Estimated by a model fitted to DFT

the Ta2O5(111) [C2/c]/CaGe2O5(010) [P-1] interface was studied in ML-r²SCAN+rVV10, where its separation work equals 1.37 J m-2.
Within ML-r²SCAN+rVV10, the Pd(111) [Fm-3m]/BaSnO3(110) [Pm-3m] interface (remark: this method failed a lab check: work of separation) is found to have a separation work of 1.57 J m-2.
Within ML-r²SCAN+rVV10, the Cu3NbS4(110) [P-43m]/Ga2O3(01-12) [R-3c] interface is found to have a separation work of 0.75 J m-2.
Within ML-r²SCAN+rVV10, the NbAu2(10-11) [P6/mmm]/SrBi2Ta2O9(110) [Cmc2_1] interface (remark: this method failed a lab check: work of separation) is found to have a separation work of 1.61 J m-2.